Machine-learning estimates, not calculations

[ML-r2SCAN+rVV10] orthorhombic ZrGe2(001)/cubic NaCl(110) stack (remark: this method failed a lab check: work of separation): work of separation = 0.5 J m-2